Estimated by a model fitted to DFT

cubic YPt3(110) on a cubic Co(100) substrate was studied in estimated r2SCAN+rVV10, where its work of separation equals 3.76 J/m².
Pm-3n V3Si(111) on P6222 NbGe2(0001) was studied in estimated r2SCAN+rVV10, where its work of separation equals 3.89 J/m².
Within estimated r2SCAN+rVV10, orthorhombic YSi(010) on a monoclinic Al2O3(100) substrate (remark: this method failed a lab check: work of separation) is found to have a work of separation of 0.6 J/m².
rhombohedral Ti5Al2C3(0001) on a tetragonal CuGaTe2(103) substrate was studied in estimated r2SCAN+rVV10 (remark: this method failed a lab check: work of separation), where its work of separation equals 2.85 J/m².